Estimates from a network trained on simulations for possibly hypothetical materials

crystal	functional	unrelaxed work of adhesion [J/m2]
monolayer GeS on Cr(110)	ML-r2SCAN+rVV10	4.61
1L MoSSe (Se side down) on a Nb2CS2 electrode	ML-r2SCAN+rVV10	0.36
monolayer PdS2 on NbS2	ML-r2SCAN+rVV10	0.31
1L WSi2N4 on a NiSi2(111) electrode	ML-r2SCAN+rVV10	0.32
1L PtS2 on a RuO2(110) electrode	ML-r2SCAN+rVV10	0.42
monolayer ZrNCl on WSi2(110)	ML-r2SCAN+rVV10	0.38
1L WSSe (S side down) on an Ir(100) electrode	ML-r2SCAN+rVV10	1.65
1L WSSe (S side down) on a Pd(100) electrode	ML-r2SCAN+rVV10	1.50
1L PtTe2 on a Zn(0001) electrode	ML-r2SCAN+rVV10	0.58
1L BiOCl on an Al(111) electrode	ML-r2SCAN+rVV10	0.26
1L InSe on a Cr(100) electrode	ML-r2SCAN+rVV10	5.02
1L GeSe on a HfSiS electrode	ML-r2SCAN+rVV10	0.36